Cmcm Nb<sub>2</sub>B<sub>3</sub>(010)/F-43m GaAs(111)B stack by ML-r²SCAN+rVV10 (remark: this method failed a lab check) → work of separation 3.20 J/m²
Fm-3m Fe<sub>3</sub>Si(111)/Fddd RuAl<sub>2</sub>(001) stack, fit 2 by ML-r²SCAN+rVV10 (remark: this method failed a lab check) → work of separation 3.81 J/m²
Fm-3m NdSe(100)/P6<sub>3</sub>mc CdSe(10-10) stack by ML-r²SCAN+rVV10 (remark: this method failed a lab check) → work of separation 0.84 J/m²
P-3m1 La<sub>2</sub>O<sub>3</sub>(0001)/P3<sub>2</sub>21 SiO<sub>2</sub>(10-11) stack, fit 2 by ML-r²SCAN+rVV10 (remark: this method failed a lab check) → work of separation 2.85 J/m²
I-42d AgAlSe2(101) on P63mc ZnO(0001)A by ML-r²SCAN+rVV10 (remark: this method failed a lab check) → work of separation 1.73 J/m²
P6<sub>3</sub>mc InN(11-20)/C2/c Y<sub>2</sub>SiO<sub>5</sub>(10-1) stack, fit 2 by ML-r²SCAN+rVV10 (remark: this method failed a lab check) → work of separation 1.26 J/m²
P6<sub>3</sub>/mmc Ta<sub>4</sub>AlC<sub>3</sub>(0001)/R-3m NiCN<sub>2</sub>(01-12) stack by ML-r²SCAN+rVV10 (remark: this method failed a lab check) → work of separation 2.86 J/m²
Fm-3m Cu(111)/P6<sub>3</sub>/mmc Nb<sub>4</sub>AlC<sub>3</sub>(0001) stack by ML-r²SCAN+rVV10 (remark: this method failed a lab check) → work of separation 4.07 J/m²
I4/mmm Ca<sub>2</sub>TiO<sub>4</sub>(001)/P2<sub>1</sub>/m HfSe<sub>3</sub>(001) stack, fit 2 by ML-r²SCAN+rVV10 (remark: this method failed a lab check) → work of separation 0.38 J/m²
Pbam PbZrO<sub>3</sub>(100)/Immm LiC(011) stack by ML-r²SCAN+rVV10 (remark: this method failed a lab check) → work of separation 0.62 J/m²
R-3m RbSmSe<sub>2</sub>(0001)/P6<sub>3</sub>/mmc MoSe<sub>2</sub>(0001) stack by ML-r²SCAN+rVV10 (remark: this method failed a lab check) → work of separation 0.23 J/m²
Cmc2<sub>1</sub> BaZnF<sub>4</sub>(010)/R-3m RbPrSe<sub>2</sub>(0001) stack by ML-r²SCAN+rVV10 (remark: this method failed a lab check) → work of separation 0.29 J/m²